Estimated by a model fitted to DFT

| Crystal | Method | Remark | Work of separation [J/m²] |
|---|---|---|---|
| Er (0001)/NiSi (111) | ML-r2SCAN+rVV10 | - | 3.89 |
| Nb3Sn (110)/NdPt2 (110) | ML-r2SCAN+rVV10 | - | 4.71 |
| film of Al (001) on MoB2 (10−14) | ML-r2SCAN+rVV10 | this method has passed no lab check, and failed one on pairs that react | 2.86 |
| Y2C3 (110)/InP (110) | ML-r2SCAN+rVV10 | this method failed a lab check: work of separation | 1.8 |
| Fm-3m ErSb(100) on Pm-3m ScPd3(100) | ML-r2SCAN+rVV10 | - | 2.41 |
| Tm (10-10)/HoHg (100) | ML-r2SCAN+rVV10 | - | 2.62 |
| film of CuZn (110) on rutile-structured TiO2 (100) | ML-r2SCAN+rVV10 | this method failed a lab check: a work of adhesion's change between two substrates | 0.57 |
| P42/mmc PtS(100) on P63/mmc SrIn2P2(0001) | ML-r2SCAN+rVV10 | - | 2.18 |
| ZrMo2 (110)/Ti2AlN (0001) | ML-r2SCAN+rVV10 | - | 4.31 |
| Pd (100)/Nb6C5 (110) | ML-r2SCAN+rVV10 | - | 4.03 |
| TaIr3 (111)/MnAs (10-10) | ML-r2SCAN+rVV10 | - | 2.91 |
| TaN (11-20) [P-6m2]/VNi3 (001) | ML-r2SCAN+rVV10 | - | 4.39 |